Approximate values from a learned model for known or invented materials (not simulated directly).

P2H5C7N3 (Im-3m) | ML-r²SCAN+rVV10 and r²SCAN | Fröhlich polaron coupling constant for holes: 1.1
NaBiO2 (C2/c) | ML-r²SCAN | Fröhlich polaron coupling constant for holes: 2.4